Estimated by a model fitted to DFT

zircon (ZrSiO4), P_O substitutional defect and B at a site normally held by Zr on neighbouring sites; ML-HSE06; charge-neutral pair binding energy: 4.3 eV
wurtzite ZnO, nearest-neighbour pair of a single Ca atom replacing Zn and the B_Zn substitutional defect; estimated HSE06; fixed-charge binding energy for B_Zn(+1) + Ca_Zn(0) → B_Zn–Ca_Zn(+1): 0.29 eV
rhombohedral LaAlO3, Ag on Al's site next to Hf on Al's site; estimated HSE06; pair binding energy for a Fermi level at the conduction band's bottom: 0.42 eV
3C-SiC, complex of a vacancy left by a missing C atom and Cl occupying one C site at nearest-neighbour separation; ML-predicted HSE06; pair binding energy (Cl_C(+3) + v_C(+2) → Cl_C–v_C(+5)): -1.91 eV
polar orthorhombic HfO2, As_O-Li_i pair; ML-estimated HSE06; binding energy (positive if they attract) (Fermi level at the conduction band's bottom): 0.47 eV
beta-Ga2O3 (space group C2/m), nearest-neighbor pair of a Li_Ga substitution and In in place of one Ga atom; ML-predicted HSE06 (remark: shallow levels aren't counted); ε(-1/-2) measured down from the conduction band edge: 2.55 eV
zinc-blende InP, Y_In substitution beside Ti substituting for In; estimated HSE06; energy lowering upon pairing, Ti_In(+1) + Y_In(0) → Ti_In–Y_In(+1): 0.05 eV
HfZrO4 (space group Pc), N on O's site next to Y on Zr's site, an ordered alloy; surrogate HSE06; fixed-charge binding energy for N_O(+1) + Y_Zr(-1) → N_O–Y_Zr(0): 0.23 eV